# A fitted model's guesses (not simulated directly)

tetragonal NiZnSb4 (P4/mmm, No. 123)
functional: ML-r²SCAN
bulk modulus: 73 GPa

orthorhombic CHKN2 (P2_12_12_1, No. 19)
functional: ML-r2SCAN and r2SCAN+rVV10
electronic permittivity: 2.51

orthorhombic YTaCo2Sb2(110) surface (Pmn2_1, No. 31)
functional: ML-r2SCAN+rVV10
surface energy: 1.85 J/m²

Mn6GePo4 (I4/mmm)
functional: ML-r2SCAN+rVV10
electron effective mass: 0.90 electron masses